Estimates, from a fitted model

For each compound: ML-estimated bulk modulus [gigapascals]; ML-estimated Young's modulus E [GPa]; ML-estimated average atomic volume [Å³]
Cr₂Ni₂C 213 241 10.4
VSi₂Ni₂ 176 202 12.2
KRbF₂ 30.1 39.0 21
DyRh₂Br₂C 54 65 21
Ge2SC 39.4 68 18.2
Sb₃N 50.0 73 24
RbNbNi₃H₃F₉ 45.2 61 11.8
MoN₂ 333 459 9.7